Surrogate-model predictions for materials that may not exist (not simulated directly).

crystal  space group  system  theory  remark  transition level above valence band (0/-1) [eV]
scandium niobate  P2/c  Mg_Sc center  ML-r2SCAN with HSE06 band edges  further charges may be stable  0.96
ZnCoFe4O8  R32  Co_Zn center  ML-r2SCAN with HSE06 band edges  further charges may be stable  2.84